| crystal | symmetry | theory | C13 [GPa] |
|---|---|---|---|
| Ba2Cu2Al3 | C2/m | ML-r2SCAN meta-GGA | 24 |
| CaScAu6 | P4/mmm | ML-r2SCAN meta-GGA | 97 |
| Ca3Pd3Al2 | #47 | ML-r2SCAN meta-GGA | 46 |
| CaVF8 | P63 | ML-r2SCAN+U+rVV10 | 14 |
| La2LuB12Rh3 | #55 | ML-r2SCAN meta-GGA | 94 |
| BaCa6Ti4In8Ag5 | #14 | ML-r2SCAN meta-GGA | 32 |
| Sm2Y4Mn3Sb4N2 | C2 | ML-r2SCAN meta-GGA | 40 |
| Ti2Cr3Pb2F22 | Ama2 | ML-r2SCAN+U | 28 |
| SrAg2Zn10 | #69 | ML-r2SCAN meta-GGA | 56 |
| Mg2ScIn2AuS7 | #1 | ML-r2SCAN meta-GGA | 45 |
| RbAcS2 | #166 | ML-r2SCAN+rVV10 | 23 |
| Sc2MgAl9 | P4/mmm | ML-r2SCAN meta-GGA | 50 |